# Neural-network predictions for possibly hypothetical materials (not simulated directly)

With ML-r2SCAN, we obtain for Ni2PdSb (space group I-4m2, #119) an estimated energy gap of 0.00 eV.